GeS24Sc24Te11 (Pmmm, orthorhombic) was studied in ML-r2SCAN, where its high-frequency dielectric constant ε_∞ (r2SCAN) equals 9.
Within ML-r2SCAN+rVV10, amorphous Al61Hf21Si18 oxide (remark: a learned potential made the glass) is found to have an E-modulus of 135 GPa.
Within ML-HSE06, on the structure from r2SCAN+U, Mo4O16PbSn3 (Pm, monoclinic) is found to have a high-frequency dielectric constant of 3.9.
Within ML-r2SCAN+rVV10 with HSE06 band edges, an Ir(111) contact to ML SnSe2 (remark: this method failed a lab check) is found to have a barrier height Φ_Bn of 0.1 eV.
Within ML-r2SCAN+rVV10, the (110) surface plane of CF4 (C2/c, monoclinic) is found to have an ionisation energy of 10.2 eV.
Co15CrY8 (R-3m, rhombohedral) was studied in ML-PBEsol, where its predicted E_g equals 0.0 eV.
Within ML-r2SCAN, GaLa8MgPt2 (P-6, hexagonal) is found to have a formation enthalpy of -0.6 eV/atom.
Within ML-r2SCAN+rVV10, Br6CdSn2 (P2/c, monoclinic) is found to have an effective mass of electrons of 0.7 m_0.
Sb_Os in FeNb2OsSb2 (P-4m2, tetragonal) was studied in ML-r2SCAN with HSE06 band edges (remark: further charges may be stable), where its (+1/0) charge transition level above the VBM equals 0.9 eV.
Ba2H8MnO8 (P21/c, monoclinic) was studied in ML-HSE06, where its predicted E_g equals 4.4 eV.
Within an ML model of a dielectric-dependent hybrid + SOC, the β-In0.5Al1.5O3/β-Al0.75In0.5Ga0.75O3 heterojunction, strained to β-Al0.5In0.5GaO3 (−201) (remark: this method failed a lab check) is found to have an electron barrier from β-Al1.5In0.5O3 into β-Al0.75In0.5Ga0.75O3 of -0.7 eV.
Within ML-r2SCAN, a LaB6/Si(110) stack, with interfacial H is found to have an areal energy density of the interface of 1.4 J/m^2.
The (110) surface plane of Mo2Te6V (P42/mnm, tetragonal) was studied in ML-RPBE, where its DFT-RPBE adsorption energy E_ads of C equals 3.6 eV.
AgAuIr4Mg12 (R3m, rhombohedral) was studied in ML-r2SCAN, where its shear modulus of elasticity equals 33 GPa.
Within ML-r2SCAN+rVV10, amorphous Ta86Co14 oxide (remark: a learned potential made the glass) is found to have an E-modulus of 93 GPa.
Na2Pb2O3 (C2/m) was studied in ML-r2SCAN+rVV10, where its effective mass of electrons equals 0.5 m_0.
Within ML-r2SCAN+U and HSE06, F7PtY (I41md, tetragonal) is found to have a low-frequency dielectric constant of 5.4.
AgCuInLa (P1, triclinic) was studied in ML-r2SCAN, where its shear modulus of elasticity equals 23 GPa.
The (103) surface of CaTh2As3 (Immm) was studied in ML-r2SCAN+rVV10, where its WF equals 3.2 eV.
amorphous Sb17Si20Te38Se25 was studied in ML-HSE06 (remark: a learned potential made the glass), where its predicted E_g excluding tail states equals 1.9 eV.
Within ML-r2SCAN+U, Ca3CoNb2O9 (P21/c, monoclinic) is found to have an effective mass of holes of 10 m_0.
The (101) surface plane of CsF2H (Pnnm, orthorhombic) (from the bulk band edges) was studied in ML-r2SCAN, where its ionisation energy equals 7.6 eV.
Within ML-r2SCAN+U, Fe and Pa on each other's sites in FeGe2O8Pa (I-4m2, tetragonal) (charge: 0) is found to have an antisite pair formation energy (nearby sites) of 1.9 eV.
BaSnO3/K0.5Ag0.5NbO3 on LaInO3(001) was studied in an ML model of a dielectric-dependent hybrid + SOC (remark: this method failed a lab check), where its electron barrier from BaSnO3 into K0.5Ag0.5NbO3 equals 0.2 eV.
Within ML-HSE06, N on O's site in Y3IrO7 (P21/m) (remark: further charges may be stable) is found to have a (+1/0) charge transition level above the VBM of 0.7 eV.
The (121) surface plane of Mg2Pd9Zr (P-1, triclinic) was studied in ML-r2SCAN, where its specific surface energy equals 1.5 J/m^2.
Within ML-HSE06+D3, Au3O18Ra2Ta4Yb (P-1, triclinic) is found to have a predicted E_g of 3.6 eV.
Within ML-r2SCAN+rVV10, Pt3Sn(111) on BeAl2O4(101) (olivine structure) (remark: this method failed a lab check) is found to have a work of separation of 1.2 J/m^2.
Within ML-r2SCAN with hybrid band edges, amorphous In2Ti2O7/4H-SiC (remark: a learned potential made the glass; this method failed a lab check) is found to have a ΔE_c (barrier for electrons) of -0.8 eV.
amorphous 80.2SiO2–13Al2O3–6.8TiO2 (mol%) was studied in ML-HSE06 (remark: a learned potential made the glass), where its predicted band gap E_g including band-tail states equals 4.8 eV.
an amorphous SiO2–HfO2 dielectric stack whose W–Zr–O interlayer contains 10.9×10¹⁴ cations per square centimetre (50% W and 50% Zr) was studied in ML-r2SCAN (remark: a learned potential made the glass; this method failed a lab check; the HfO2 is largely crystalline), where its threshold voltage shift ΔV_th equals -0.15 V.
Within ML-HSE06 + SOC, the Ga0.625Al0.375As/Al0.5In0.5P heterojunction, strained to In0.25Al0.75As (001) (remark: this method failed a lab check) is found to have a hole barrier from Al0.375Ga0.625As into In0.5Al0.5P of 0.6 eV.